Task: estimate the ML-r2SCAN result for La₃Pt₈V in R3m.
Answer: bulk modulus 157 GPa

Q: What does ML-HSE06 + SOC give for the junction between Al₀.₃₇₅In₀.₆₂₅P and Ga₀.₂₅Al₀.₇₅As on a (001) GaAs substrate (remark: this method failed a lab check)?
A: The electron barrier from the first layer into the second is -0.02 eV.

Task: estimate the ML-r2SCAN result for the LuRuPO(110) surface in P4/nmm.
Answer: surface energy 1.54 J/m²

Q: What does ML-HSE06 + SOC give for the junction between Ge₀.₉₀₆₂₅Si₀.₀₉₃₇₅ and AlSb₀.₂₅As₀.₇₅ on a (001) In₀.₇₅Al₀.₂₅As substrate (remark: this method failed a lab check)?
A: The electron barrier from the first layer into the second is 0.50 eV.

Q: What does ML-r2SCAN give for ZnIr in P4/mmm?
A: The plasma frequency is 7.74 eV.

Q: What does ML-r²SCAN+rVV10 give for GeSbSe glass (atomic ratio Ge:Sb:Se = 22:44:34) (remark: a learned potential made the glass)?
A: The density is 5.43 g/cm³.

Task: estimate the ML-r2SCAN result for amorphous Bi72C19Ga9 oxide (remark: a learned potential made the glass).
Answer: static dielectric constant 23.1

Task: estimate the ML-r2SCAN result for ErAu deposited on InAs(001).
Answer: interface energy -0.36 J/m²